Estimates, from a fitted model

Si2Hg3Te6 (ML-estimated characteristic Debye temperature: 134 K)
Li5Cu (ML-estimated characteristic Debye temperature: 204 K)